formula & symmetry & case & method & formation enthalpy [eV] \\
\hline
Cu$_3$ScO$_6$ & P6$_3$mc, No. 186 & neutral oxygen vacancy (VO), O-rich & ML-r2SCAN & 0.75 \\
ZrGaAl$_6$ & Cmmm, No. 65 & neutral aluminum vacancy (VAl), Al-rich & ML-r2SCAN & 0.73 \\
MgBe$_2$F$_6$ & C2/c, No. 15 & neutral magnesium vacancy (VMg), Mg-rich & ML-r2SCAN & 14.28 \\
C$_{14}$H$_{10}$CuI$_2$O$_5$ & P$\bar{1}$, No. 2 & neutral iodine vacancy (VI), I-rich & ML-r2SCAN & 1.74 \\
CoNi2Cu & P-6m2 & neutral Ni vacancy, Ni-rich & ML-r2SCAN & 1.34 \\
Y2TiWO8 & C2 & neutral O vacancy, O-rich & ML-r2SCAN & 5.35 \\
Dy3AsS3 & I4132 & neutral S vacancy, S-rich & ML-r2SCAN & 4.46 \\
Y$_2$FePt$_2$ & Immm, No. 71 & neutral iron vacancy (VFe), Fe-rich & ML-r2SCAN & 0.81 \\
Te$_3$(P$_2$O$_7$)$_2$ & P$\bar{1}$, No. 2 & neutral tellurium vacancy (VTe), Te-rich & ML-r2SCAN+U & 4.07 \\
CeTc$_8$ & P$\bar{3}$1m, No. 162 & neutral technetium vacancy (VTc), Tc-rich & ML-r2SCAN & 1.76 \\
La$_3$Fe$_2$Al$_3$ & C2/m, No. 12 & neutral iron vacancy (VFe), Fe-rich & ML-r2SCAN & 0.51 \\
Sc2YN3 & P-3m1 & neutral N vacancy, N-rich & ML-r2SCAN & 2.82 \\
Y$_5$Sr$_3$N$_8$ & R$\bar{3}$m, No. 166 & neutral nitrogen vacancy (VN), N-rich & ML-r2SCAN & -0.50 \\
Mn$_4$Nb$_9$Cr$_3$Se$_{18}$S$_6$ & P3, No. 143 & neutral chromium vacancy (VCr), Cr-rich & ML-r2SCAN & 1.86 \\
BaAlON & Pca21 & neutral N vacancy, N-rich & ML-r2SCAN & 4.64 \\
ScTi$_3$Ni$_3$O$_9$ & P4/mmm, No. 123 & neutral nickel vacancy (VNi), Ni-rich & ML-r2SCAN & -0.63 \\